# Output of a DFT surrogate for possibly hypothetical materials (not first-principles results)

ML-r²SCAN+rVV10 predicts that the Va(Te) (q = 0) defect in K9Ac3Sc8Te18S4 (No. 1) (Te-rich growth conditions) has a formation energy of 2.23 eV.

ML-DFT (r2SCAN) gives HfVZn (No. 15) a bulk modulus of 119 GPa.

ML-r²SCAN+rVV10 predicts that P-3m1 SnSe2(0001) on F-43m CuI(110) (remark: this method failed a lab check) has a work of separation of 0.16 J/m².

an ML model of a learned potential gives amorphous Ge68Ta32 oxynitride with 14% N a density of 4.80 g/cm³.

ML-DFT (r2SCAN) gives NiSeO3 (P-1) a hole mass of 5.7 m_e.

ML-DFT (r2SCAN) predicts that an AlZn2Si2(10-1) slab (No. 11) has a surface energy of 0.70 J/m².

ML-DFT (r2SCAN) gives Y2Sb3 (No. 127) a resistivity at 300 K of 40.3 μΩ cm.

ML-DFT (r2SCAN) predicts that a KClF6(0001) slab (No. 148) (from the bulk band edges) has an ionization potential of 8.18 eV.

ML-r²SCAN+U predicts that BaZnCr3P4O17 (No. 43) has a hole mass of 10.3 m_e.

ML-DFT (r2SCAN) predicts that Y10RhHf5 (I422) has a plasma frequency of 1.64 eV.

ML-DFT (r2SCAN) predicts that CrPd2Cu9 (No. 123) has a plasma frequency of 4.55 eV.

ML-hybrid DFT (HSE06) gives the Mn(Au) defect in gold(III) oxide (No. 43) (remark: further charges may be stable) a transition level above valence band (+1/0) of 0.51 eV.